# Surrogate-model predictions for known or invented materials (not first-principles results)

ML-r²SCAN+rVV10 run on Cs₂Se [Fm3̄m, no. 225], (111) slab finished: ionisation energy = 2.74 eV
ML-r²SCAN+rVV10 with HSE06 band edges run on film of WC(101̄0) (P6̄m2) on Na₂PtO₂(010) (Immm), fit 3 (remark: this method failed a lab check) finished: barrier height Φ_Bn = 2.07 eV
ML-r2SCAN run on Al₀.₇₉Sc₀.₂₁O₁.₅ glass (remark: a learned potential made the glass) finished: DC dielectric constant = 10.6
ML-r2SCAN run on crystalline Mo3ZrN4 on amorphous Al2O3 with 2 O/nm² between them (remark: a learned potential made the glass; this method failed a lab check) finished: EWF = 4.28 eV
ML-HSE06+SOC run on In₀.₄₃₇₅Ga₀.₅₆₂₅As–In₀.₆₂₅Al₀.₃₇₅P heterointerface grown on In₀.₆₂₅Al₀.₃₇₅As(001) (remark: this method failed a lab check) finished: valence band offset ΔE_v (positive if lower in In₀.₆₂₅Al₀.₃₇₅P) = 0.50 eV
ML-r2SCAN run on ordered CdSiAs₀.₅P₁.₅ [C2, no. 5] finished: static k value = 12.2
ML-r²SCAN+rVV10 run on BiF3 [P4/nmm] finished: m_h = 1.82 m_e
ML-r2SCAN run on KCd3B2HI14 [Amm2], (013) surface finished: surface energy = 0.06 J m⁻²
ML-r²SCAN+rVV10 with HSE06 band edges run on monolayer Bi2Se3 on AuIn2(111) (remark: this method failed a lab check) finished: barrier height Φ_Bn = -0.85 eV
ML-r²SCAN+rVV10 with HSE06 band edges run on LiCl(100) (Fm3̄m) grown on La₂Zr₂O₇(110) (Fd3̄m) finished: valence band offset ΔE_v (positive if lower in La₂Zr₂O₇) = -0.53 eV
ML-r2SCAN run on Ag₁₂AsP₃S₁₆ [P2, no. 3] finished: high-frequency dielectric constant = 7.30
ML-r²SCAN+rVV10 run on P₀.₂Te₀.₃₄Se₀.₄₆ glass (remark: a learned potential made the glass) finished: ΔE_f = 0.07 eV atom⁻¹
ML-r2SCAN run on SnNb(PO4)3 [R3c], (11-20) surface finished: ionisation energy = 8.37 eV
ML-r²SCAN+rVV10 with HSE06 band edges run on Pbam PbZrO3(001) on Pnma BeAl2O4(101) finished: valence band offset ΔE_v (positive if lower in BeAl₂O₄) = 1.31 eV
ML-r²SCAN with HSE06 band edges run on α-Ga₂O₃(0001) covered by V₃Rh (remark: this method failed a lab check) finished: barrier height Φ_Bn = 0.30 eV
ML-r2SCAN run on Tl₂Ba₂GeSe₅ [P2₁/c, no. 14] (remark: without LO-TO splitting) finished: maximum zone-center phonon frequency (no LO-TO splitting) = 272 cm-1